ML-r2SCAN meta-GGA gives glassy Ge₃₇Te₄₇S₁₆ (remark: a learned potential made the glass) a static relative permittivity εr of 21.5. ML-r2SCAN meta-GGA gives glassy 61.1SiO₂–19.8La₂O₃–19.2TiO₂ (mol%) (remark: a learned potential made the glass) a static relative permittivity εr of 12.7. ML-r2SCAN meta-GGA gives glassy B₃₇Si₂₉Se₃₄ (remark: a learned potential made the glass) a static relative permittivity εr of 11.5. ML-r2SCAN meta-GGA gives amorphous Al48Sr27Si21Ba4 oxide (remark: a learned potential made the glass) a static relative permittivity εr of 8.8. ML-r2SCAN meta-GGA predicts that glassy C₂₈H₃₂Si₄₀ (ρ = 2.100 g/cm³) (remark: a learned potential made the glass) has a static relative permittivity εr of 7.7. ML-r2SCAN meta-GGA predicts that amorphous La57Co35Sr8 oxide (remark: a learned potential made the glass) has a static relative permittivity εr of 20.7. ML-r2SCAN meta-GGA gives glassy 44.3HfO₂–19.8Al₂O₃–35.9SnO₂ (mol%) (remark: a learned potential made the glass) a static relative permittivity εr of 14.3. ML-r2SCAN meta-GGA predicts that amorphous Ta67Se33 oxide (remark: a learned potential made the glass) has a static relative permittivity εr of 16.8. ML-r2SCAN meta-GGA predicts that glassy 75.4Ta₂O₅–24.6PbO (mol%) (remark: a learned potential made the glass) has a static relative permittivity εr of 20.0. ML-r2SCAN meta-GGA gives glassy 26.6Ta₂O₅–45.6SiO₂–17.7ZrO₂–10.1HfO₂ (mol%) (remark: a learned potential made the glass) a static relative permittivity εr of 11.2. ML-r2SCAN meta-GGA predicts that glassy Zn₃₂S₃₈Se₃₀ (remark: a learned potential made the glass) has a static relative permittivity εr of 10.2. ML-r2SCAN meta-GGA gives glassy 40.8In₂O₃–33.8WO₃–25.4GeO₂ (mol%) (remark: a learned potential made the glass) a static relative permittivity εr of 13.8.